- GeBiTe2I [R-3m], (0001) face: ML-r2SCAN+rVV10 IP 5.6 eV
- InCaCsS3 [C2/c], (011) face: ML-r2SCAN+rVV10 IP 4.8 eV